# Values estimated by a neural network for materials that may not exist

Zr3Nb3In5Sn [Pm-3m] | ML-DFT (r2SCAN) | absorption of a small sphere in water (700 to 1350 nm): 5.58 μm²/μm³
MnCuAsO6 [C2/c] | ML-r2SCAN+U | vibrational free energy (50 K): 77.5 meV/atom
Cu2CdSiSe4 [I-42m] | ML-r2SCAN shifted to the HSE06 gap | refractive index at 589 nm (across c): 3.02
Fr3Dy2YTe6 [C2/m], V_Te^0, Te-rich regime | ML-r2SCAN+rVV10 | unrelaxed formation energy: 4.44 eV